Surrogate-model predictions

At the ML-r2SCAN level, the +1 state of Ni(i) in Al2O3 (θ-phase) shows a rate-limiting migration barrier of 0.15 eV. At the ML-HSE06 level, W migration by the interstitial mechanism in Ge in Fd-3m (diamond-cubic, charge +2) shows a migration barrier of 1.22 eV. At the ML-r2SCAN level, the -5 state of Na on In moving with a neighbouring V_In in In2O3 (bixbyite) shows a diffusion barrier of 1.98 eV. At the ML-predicted HSE06 level, Cl migration by the vacancy mechanism in SiC in F-43m (3C, on Si's site, paired with a vacancy of Si, charge +1) shows a migration barrier of 5.79 eV. According to ML-predicted r2SCAN, F atom at an interstitial site in charge state -1 in TiO2 in P42/mnm (rutile) has a migration barrier of 0.61 eV. According to surrogate HSE06, S in interstitial configuration [+2] in fluorite CaF2 has a migration barrier of 1.36 eV. According to estimated r2SCAN, Cr on the N site paired with a N vacancy in TaN (WC-type) has a migration barrier of 4.95 eV. At the ML-HSE06 level, the -3 state of Y substituting Sc and migrating via a Sc vacancy in bixbyite Sc2O3 shows a rate-limiting migration barrier of 2.72 eV. At the ML-r2SCAN level, La migration by the interstitial mechanism in Cu2O in Pn-3m (cuprite, charge +3) shows a diffusion barrier of 0.9 eV. According to surrogate HSE06, Zr in interstitial configuration in charge state +2 in La2O3 in P-3m1 (hexagonal) has a migration barrier of 1.44 eV. At the ML-estimated r2SCAN level, interstitial Ge with charge +2 in CdTe in F-43m (zinc-blende) shows a migration energy of 0.79 eV. At the surrogate r2SCAN level, interstitial H atoms in the -1 charge state in SiO2 in P3221 (α-quartz) shows a diffusion barrier of 0.73 eV.